Estimates, from a fitted model

Columns: ML-estimated refractive index; ML-estimated hardness [GPa]; ML-estimated isotropic shear modulus [GPa]; ML-estimated optical dielectric constant; ML-estimated volume modulus [GPa]
KSGeN 2.00 3.05 22 4.0 44.4
Pb0.552Cd0.273Ca0.1697Co0.0052F2 1.68 1.70 26 2.8 67
Ca0.63Ga1.37CoO4 1.93 7.6 52 3.6 125
ZnH14RuO11 1.64 1.07 12 2.7 28.0
BaSc4Ir5O17 2.47 11.4 66 8 183
Cs0.06Rb1.94SbF5 1.46 1.03 11 2.2 19.0
Cmcm MgSeO4 1.66 4.75 46 2.8 60
RbGe3SbO9 1.68 5.2 38 2.8 74
Zn0.986Te0.755Sb0.0518As0.2072 2.99 2.00 26 8 53
CoPt0.97Zr0.03F6 1.68 3.67 26 2.9 32.9
Zn(YH3)2Cl2 2.04 2.98 26 4.3 40.1
MnTi(NO3)2 1.99 2.13 23 3.9 54
NaFeCrHO5 2.04 4.05 28 4.0 56
BeSiAs2 3.16 9.9 60 9 87
ErBeGeHO5 1.80 8.5 69 3.3 134
Cd0.0525Ca0.2975Sr0.33Ba0.32F2 1.46 1.86 31 2.2 64